rhombohedral CsGdSe₂ (cesium gadolinium selenide) [R3̄m, rhombohedral] by ML-r²SCAN+rVV10 → in-plane (ab) hole effective mass 0.61 m_e
rhombohedral Ni₄Zn₃Si (nickel zinc silicide) [R3, rhombohedral] by ML-r2SCAN → imaginary part of the relative permittivity at 633 nm 16.1